Estimates from a network trained on simulations for known or invented materials (not first-principles results)

Formula, Space group, Theory, Remark, Result
"a-Hf-W-Al-Mg-O-N (cation ratio Hf:W:Al:Mg = 45:26:18:11, N/(N+O) = 0.28)", -, ML-r2SCAN, a learned potential made the glass, DC dielectric constant 17.2
triclinic CuVO4(010) surface, #2, ML-r2SCAN, -, ΔE_ads(COOH) at the r²SCAN level -0.69 eV
P6_3/mmc Mg(10-11)/I-42d SiO2(100) interface, -, ML-r²SCAN+rVV10 with HSE06 band edges, this method failed a lab check, Schottky barrier Φn 2.15 eV
monoclinic CaMnGa2O6, #14, ML-HSE06, -, formation enthalpy -2.15 eV per atom